Machine-learning estimates, not calculations

Sc₂C (0001) [P3̄m1] on Mg₂NF (001) [I4₁/amd] / surrogate r2SCAN+rVV10 (remark: this method failed a lab check: work of separation) / work of separation W_sep 1.41 J m-2
LaTe (100) [Fm3̄m] on SiO₂ (001) [I4̄2d] / surrogate r2SCAN+rVV10 (remark: this method failed a lab check: work of separation) / work of separation W_sep 1.69 J m-2
Nb₅Si₃ (110) [I4/mcm] on Zr₅Al₃C (101̄0) [P6₃/mcm] / surrogate r2SCAN+rVV10 / work of separation W_sep 3.48 J m-2
Zr₅Al₃C (101̄0) [P6₃/mcm] on LaRu₂ (100) [Fd3̄m] / surrogate r2SCAN+rVV10 / work of separation W_sep 3.47 J m-2
Th (111) [Fm3̄m] on YPt₂ (111) [Fd3̄m] / surrogate r2SCAN+rVV10 / work of separation W_sep 3.7 J m-2
Th (110) [Fm3̄m] on ScNbO₄ (110) [P2/c] / surrogate r2SCAN+rVV10 (remark: this method failed a lab check: work of separation) / work of separation W_sep 2.55 J m-2
NbSi₂ (0001) [P6₂22] on Y₅Si₃ (101̄0) [P6₃/mcm] / surrogate r2SCAN+rVV10 / work of separation W_sep 3.05 J m-2
I4/m Nb5Se4(100) on F-43m ZnTe(110) / surrogate r2SCAN+rVV10 (remark: this method failed a lab check: work of separation) / work of separation W_sep 0.22 J m-2
C (111) [Fd3̄m] on OsSb₂ (010) [Pnnm] / surrogate r2SCAN+rVV10 / work of separation W_sep 3.1 J m-2
HfS₂ (0001) [P3̄m1] on SiS₂ (100) [Ibam] / surrogate r2SCAN+rVV10 / work of separation W_sep 0.16 J m-2
NbSe₂ (0001) [P6₃/mmc] on Pb (111) [Fm3̄m] / surrogate r2SCAN+rVV10 / work of separation W_sep 0.9 J m-2
WSi₂ (110) [I4/mmm] on OsAl₂ (001) [I4/mmm] / surrogate r2SCAN+rVV10 (remark: this method failed a lab check: work of separation) / work of separation W_sep 3.17 J m-2
NbP (101) [I4₁md] on Pt₂B (0001) [P6₃/mmc] / surrogate r2SCAN+rVV10 / work of separation W_sep 3.43 J m-2
Hf₃Ge (100) [P4₂/n] on ScPt₃ (100) [Pm3̄m] / surrogate r2SCAN+rVV10 / work of separation W_sep 5.14 J m-2
YbHg (100) [Pm3̄m] on TiRu (111) [Pm3̄m] / surrogate r2SCAN+rVV10 / work of separation W_sep 2.97 J m-2
TmTl (100) [Pm3̄m] on LaPd₃ (100) [Pm3̄m] / surrogate r2SCAN+rVV10 / work of separation W_sep 3.58 J m-2
Ni (111)–rutile-structured IrO₂ (100) interface / surrogate r2SCAN+rVV10 (remark: this method has passed no lab check, and failed one on pairs that react) / work of separation W_sep 3.08 J m-2
Pm-3m RuAl(110) on P63/mmc Tm(0001) / surrogate r2SCAN+rVV10 / work of separation W_sep 3.91 J m-2
Ce (001)–Al₂O₃ (011̄2) (corundum type) interface / surrogate r2SCAN+rVV10 (remark: this method failed a lab check: a work of adhesion's change between two substrates) / work of separation W_sep 1.77 J m-2
MgAu (100) [Pm3̄m] on PtSi (101) [Pnma] / surrogate r2SCAN+rVV10 / work of separation W_sep 2.74 J m-2
Co₂B (110) [I4/mcm] on Cu (111) [Fm3̄m] / surrogate r2SCAN+rVV10 / work of separation W_sep 3.92 J m-2
Nb₅Si₃ (100) [I4/mcm] on Si₂CN₄ (100) [Aea2] / surrogate r2SCAN+rVV10 (remark: this method failed a lab check: work of separation) / work of separation W_sep 2.31 J m-2
BiTi₈O₇ (010) [Cmmm] on LaSeF (101̄2) [P6₃/mmc] / surrogate r2SCAN+rVV10 (remark: this method failed a lab check: work of separation) / work of separation W_sep 0.96 J m-2
Ti₂AlN (101̄0) [P6₃/mmc] on BaZnOS (110) [Cmcm] / surrogate r2SCAN+rVV10 (remark: this method failed a lab check: work of separation) / work of separation W_sep 1.88 J m-2